A fitted model's guesses (not first-principles results)

Formula & Symmetry & Method & Shear modulus [GPa] \\
\hline
Mo$_3$Sb$_4$Te$_{10}$Zr$_3$ & R3m & ML-r2SCAN+rVV10 & 52 \\
In$_4$Ru$_3$Sc$_4$Y$_3$ & C2/m & ML-DFT-r2SCAN & 34.4 \\